# A fitted model's guesses for possibly hypothetical materials (not calculations)

Calculations on Cu$_6$Mo$_4$Ir$_5$O$_{10}$ (space group Amm2) with ML-HSE06 hybrid DFT yield an estimated energy band gap of 0.00 eV.

With ML-r2SCAN+rVV10, we obtain for GaRhCl$_6$ (space group I$\bar{4}$2d) a formation energy from the elements of -1.11 eV/atom.

Calculations on the (01$\bar{1}$2) facet of Zr$_6$Ru$_6$OsSn (space group R3) with ML-r2SCAN meta-GGA yield a surface energy of 2.33 J/m².

With ML-r2SCAN meta-GGA, we obtain for a Sc$_3$CoC$_4$ contact to Ga$_2$AsP (001) a specific interfacial energy of -0.24 J/m².

Calculations on amorphous PmNbO4 on 4H-SiC with ML-r2SCAN with hybrid band edges (remark: a learned potential made the glass; this method failed a lab check; 4f levels left out) yield a conduction band offset ΔE$_c$ (positive if lower in 4H-SiC) of -0.21 eV.

With ML-r2SCAN+rVV10 with HSE06 band edges, we obtain for a CrSb (10$\bar{1}$1) contact to hexagonal MoTe$_2$ (0001) (remark: this method failed a lab check) an n-type Schottky barrier height of 0.33 eV.

With ML-r2SCAN with HSE06 band edges, we obtain for Sc$_{i}$ in ScBiO$_3$ (space group Pbca) (in the growth limit that most favours this defect) (remark: further charges may be stable) a defect formation energy E^f for a mid-gap Fermi level of 4.00 eV.

Calculations on Na$_6$In$_3$Sn$_4$Bi$_6$Pd$_9$ (space group P4/mmm) with ML-r2SCAN meta-GGA yield a Drude plasma frequency of 3.84 eV.

Calculations on the interface of β-(Al$_x$Ga$_{1-x}$)$_2$O$_3$ (x = 0.375) with β-Al$_{0.25}$In$_{0.25}$Ga$_{1.5}$O$_3$, ($\bar{2}$01) orientation, at the in-plane lattice constant of β-Al$_{0.25}$Ga$_{1.75}$O$_3$ with an ML model of a dielectric-dependent hybrid+SOC (remark: this method failed a lab check) yield a conduction band offset ΔE$_c$ (positive if lower in β-Al$_{0.75}$Ga$_{1.25}$O$_3$) of -0.50 eV.

Calculations on monolayer α-In2Se3 (octahedral In down) on WSi2(110) with ML-r2SCAN+rVV10 yield an ideal work of separation (unrelaxed) of 1.44 J/m².

Calculations on Ga$_2$GeSb$_2$ (space group I4/mmm) with ML-r2SCAN+rVV10 yield a formation energy from the elements of 0.10 eV/atom.

With ML-r2SCAN+rVV10, we obtain for AgYF$_8$ (space group P2$_1$) a shear elastic modulus of 19.5 GPa.

Calculations on the (0001) facet of Sr$_4$MgZn$_2$ (space group R$\bar{3}$m) with ML-r2SCAN meta-GGA yield a surface energy of 0.40 J/m².

With ML-r2SCAN meta-GGA, we obtain for Mg$_5$ZnSb$_4$ (space group Pm) a shear elastic modulus of 18.8 GPa.

Calculations on Sr$_3$YMgAl$_2$In$_4$Ag (space group F$\bar{4}$3m) with ML-r2SCAN meta-GGA yield a Drude plasma frequency of 3.14 eV.

With ML-r2SCAN meta-GGA, we obtain for Al$_6$CoCr (space group Cmmm) a compression modulus of 106 GPa.